Surrogate-model predictions

crystal, functional, remark, result
fcc copper(110)/orthorhombic vanadium monoboride (010) interface, ML-estimated r²SCAN+rVV10, -, work of interfacial separation 3.9 J m⁻²
rhombohedral RbLuS2(0001)/4H-CdBr2(0001) interface, ML-estimated r²SCAN+rVV10, -, work of interfacial separation 0.2 J m⁻²
hexagonal cadmium selenide (11-20)/silica(110) (I-42d) interface, ML-estimated r²SCAN+rVV10, -, work of interfacial separation 0.6 J m⁻²
tetragonal niobium arsenide (101)/cubic vanadium dihydride (111) interface, ML-estimated r²SCAN+rVV10, -, work of interfacial separation 2.1 J m⁻²
tetragonal CoPt(001)/monoclinic tantalum pentoxide (100) interface, ML-estimated r²SCAN+rVV10, this method failed a lab check: work of separation, work of interfacial separation 1.5 J m⁻²
bcc niobium(110)/cubic beryllium sulfide (111)B interface, ML-estimated r²SCAN+rVV10, this method failed a lab check: work of separation, work of interfacial separation 1.7 J m⁻²
β-W(111)/monoclinic cobalt monogermanide (110) interface, ML-estimated r²SCAN+rVV10, -, work of interfacial separation 5.3 J m⁻²
fluorite-type nickel disilicide (110)/α-CdP2(100) interface, ML-estimated r²SCAN+rVV10, this method failed a lab check: work of separation, work of interfacial separation 1 J m⁻²
C2/m TaTe2(20-1) on I4/mcm Nb5Ge3(110), ML-estimated r²SCAN+rVV10, -, work of interfacial separation 1.7 J m⁻²
rock-salt terbium arsenide (100)/tetragonal hafnium oxide (101) interface, ML-estimated r²SCAN+rVV10, this method failed a lab check: work of separation, work of interfacial separation 0.8 J m⁻²
orthorhombic BaPd(010)/monoclinic titanium monoxide (20-1) interface, ML-estimated r²SCAN+rVV10, -, work of interfacial separation 0.9 J m⁻²
body-centered tetragonal indium(101)/tetragonal SrTiN2(001) interface, ML-estimated r²SCAN+rVV10, this method failed a lab check: work of separation, work of interfacial separation 0.8 J m⁻²
P4/nmm InBi(001) on Pm-3m ZrRu(100), ML-estimated r²SCAN+rVV10, -, work of interfacial separation 2.9 J m⁻²
orthorhombic antimony trisulfide (100)/rhombohedral RbLaO2(10-14) interface, ML-estimated r²SCAN+rVV10, -, work of interfacial separation 0.4 J m⁻²
cubic Ba3SnO(110)/tetragonal PrSF(001) interface, ML-estimated r²SCAN+rVV10, this method failed a lab check: work of separation, work of interfacial separation 0.7 J m⁻²
orthorhombic dicobalt silicide (100)/bcc niobium(110) interface, ML-estimated r²SCAN+rVV10, -, work of interfacial separation 5.1 J m⁻²
Cmcm YGe3(001) on P-3m1 CaI2(0001), ML-estimated r²SCAN+rVV10, this method failed a lab check: work of separation, work of interfacial separation 0.3 J m⁻²
Pmmn Cu3Ge(001) on R-3m CuInO2(11-20), ML-estimated r²SCAN+rVV10, this method failed a lab check: work of separation, work of interfacial separation 1.4 J m⁻²
B2 TbMg(111)/monoclinic Nb6C5(021) interface, ML-estimated r²SCAN+rVV10, -, work of interfacial separation 3.1 J m⁻²
trigonal calcium iodide (0001)/rhombohedral KErS2(10-14) interface, ML-estimated r²SCAN+rVV10, -, work of interfacial separation 0.2 J m⁻²
Fd-3m Bi2Ru2O7(110) on P42/nmc HfO2(100), ML-estimated r²SCAN+rVV10, this method failed a lab check: work of separation, work of interfacial separation 2.9 J m⁻²
rhombohedral Bi3Se4(0001)/B2 VTc(110) interface, ML-estimated r²SCAN+rVV10, -, work of interfacial separation 2.6 J m⁻²
L12 ScRh3(110)/cubic sodium sulfide (110) interface, ML-estimated r²SCAN+rVV10, this method failed a lab check: work of separation, work of interfacial separation 1.3 J m⁻²
orthorhombic ditungsten carbide (010)/hexagonal lead iodide (0001) [4H polytype] interface, ML-estimated r²SCAN+rVV10, this method failed a lab check: work of separation, work of interfacial separation 1.3 J m⁻²
CrB-type nickel monoboride (111)/tetragonal Y2BiO2(101) interface, ML-estimated r²SCAN+rVV10, -, work of interfacial separation 1.5 J m⁻²
Fd-3m Ge(100) on P63/mmc MoS2(0001), ML-estimated r²SCAN+rVV10, -, work of interfacial separation 0.4 J m⁻²
tetragonal Y2BiO2(001)/cubic scandium monoselenide (100) interface, ML-estimated r²SCAN+rVV10, -, work of interfacial separation 1.4 J m⁻²
I4/mmm Gd2BiO2(101) on I41/a CaWO4(001), ML-estimated r²SCAN+rVV10, this method failed a lab check: work of separation, work of interfacial separation 1 J m⁻²
tetragonal Ag2BaGeS4(001)/cubic cadmium telluride (100) interface, ML-estimated r²SCAN+rVV10, -, work of interfacial separation 0.7 J m⁻²
antifluorite dirhodium phosphide (111)/cubic lanthanum antimonide (100) interface, ML-estimated r²SCAN+rVV10, -, work of interfacial separation 1.9 J m⁻²
titanium nitride (001) on a molybdenum dioxide (010) (tugarinovite structure) substrate, ML-estimated r²SCAN+rVV10, "this method has passed no lab check, and failed one on pairs that react", work of separation (WoS) 1.7 J m⁻²
trigonal hafnium ditelluride (0001)/cubic titanium carbide (100) interface, ML-estimated r²SCAN+rVV10, -, work of interfacial separation 0.5 J m⁻²